ML-r²SCAN predicts that La2Y6Ni16Ge9As3Au4 (P2/m) has a minimum plasma energy ħω_p of 1.97 eV.
ML-r²SCAN gives Re<sub>3</sub>Fe<sub>6</sub>InAl<sub>5</sub>Hf<sub>3</sub> (C2, #5) a minimum plasma energy ħω_p of 1.26 eV.
ML-r²SCAN gives La2PdGa3 (R-3m) a minimum plasma energy ħω_p of 4.10 eV.
ML-r²SCAN gives Zn<sub>2</sub>FeSc<sub>3</sub> (P4/mmm, #123) a minimum plasma energy ħω_p of 3.42 eV.
ML-r²SCAN gives Cr6C5N (P-62m) a minimum plasma energy ħω_p of 3.31 eV.
ML-r²SCAN predicts that BaRhCuAs2 (R3m) has a minimum plasma energy ħω_p of 2.51 eV.
ML-r²SCAN predicts that CaRuIrB2 (No. 119) has a minimum plasma energy ħω_p of 2.62 eV.
ML-r²SCAN predicts that CuRu<sub>2</sub>Mn (I4/mmm, #139) has a minimum plasma energy ħω_p of 3.09 eV.
ML-r²SCAN predicts that AlCuNi<sub>3</sub>Ti (P2/m, #10) has a minimum plasma energy ħω_p of 3.14 eV.
ML-r²SCAN predicts that Au<sub>5</sub>MnV<sub>4</sub> (P4/mmm, #123) has a minimum plasma energy ħω_p of 2.78 eV.
ML-r²SCAN predicts that Zn<sub>2</sub>MgSr<sub>2</sub> (Immm, #71) has a minimum plasma energy ħω_p of 3.26 eV.
ML-r²SCAN gives W<sub>2</sub>Ir<sub>3</sub>CoLa<sub>8</sub> (Amm2, #38) a minimum plasma energy ħω_p of 1.72 eV.
ML-r²SCAN gives Rh<sub>2</sub>SnNi<sub>5</sub>Fe<sub>2</sub>Ba (Pmm2, #25) a minimum plasma energy ħω_p of 2.00 eV.
ML-r²SCAN predicts that Rh<sub>2</sub>Zr<sub>7</sub>As<sub>2</sub> (Imm2, #44) has a minimum plasma energy ħω_p of 1.65 eV.
ML-r²SCAN predicts that MnSc<sub>4</sub>C<sub>2</sub>S (P-6m2, #187) has a minimum plasma energy ħω_p of 0.16 eV.
ML-r²SCAN predicts that Co<sub>5</sub>Ir<sub>6</sub>Zr (Cmmm, #65) has a minimum plasma energy ħω_p of 3.06 eV.
ML-r²SCAN predicts that Y2Ir3MgSn4 (P-4m2) has a minimum plasma energy ħω_p of 2.71 eV.
ML-r²SCAN gives CuMnCaAs<sub>2</sub> (I-4m2, #119) a minimum plasma energy ħω_p of 3.14 eV.
ML-r²SCAN predicts that NdPdSi (P63/mmc) has a minimum plasma energy ħω_p of 2.93 eV.
ML-r²SCAN predicts that Ti4Y2Al3 (C2/m) has a minimum plasma energy ħω_p of 1.36 eV.
ML-r²SCAN gives Zr<sub>2</sub>RhSr<sub>3</sub>O<sub>9</sub> (P2/m, #10) a minimum plasma energy ħω_p of 0.86 eV.
ML-r²SCAN gives ZnTi<sub>3</sub>C<sub>4</sub> (Immm, #71) a minimum plasma energy ħω_p of 2.50 eV.
ML-r²SCAN+rVV10 gives Bi<sub>8</sub>Zn<sub>5</sub>Ca<sub>2</sub>Sr<sub>3</sub> (I4/mmm, #139) a minimum plasma energy ħω_p of 0.58 eV.
ML-r²SCAN gives Mo2CuGa5 (Cmmm) a minimum plasma energy ħω_p of 1.56 eV.